Predictions of a model fitted to DFT for materials that may not exist (not calculations)

When Eu3SO2F3 (R-3m) is calculated with ML-DFT-r2SCAN, the unscreened plasma frequency is 0.6 eV.